Formula & Symmetry & Method & Result \\
\hline
Y₈Ga₉Ge₃Rh₄ & #12 & ML-r2SCAN & −Re(ε)/Im(ε) at a wavelength of 633 nm 0.03 \\
In₂TiTe & #123 & ML-r²SCAN+rVV10 & color coordinate L* 77.4 \\
Rb₃ClF₂ & #71 & ML-r²SCAN+rVV10 & predicted Eg^dir 5.68 eV \\
FrKIrF₆ & #149 & ML-r2SCAN & energy distance to the next-lowest conduction band with the same spin orientation 2.77 eV \\
Ta₅Si₃As₂Ru₅ & #10 & ML-r²SCAN+rVV10 & volume-normalized absorption cross section of a small nanosphere in water (700–1350 nm) 3.78 μm²/μm³ \\
ordered GeTe₀.₈S₀.₂ & #44 & ML-r²SCAN+rVV10 & predicted Eg^dir 0.39 eV \\
Sn12H12CdN10O2 & P21/c & ML-r²SCAN+rVV10 & 44 component of the elastic stiffness tensor in Voigt notation 14.1 GPa \\
Ta3Nb3Ni22Te4 & P31m & ML-HSE06 & predicted Eg (with SOC) 0.03 eV \\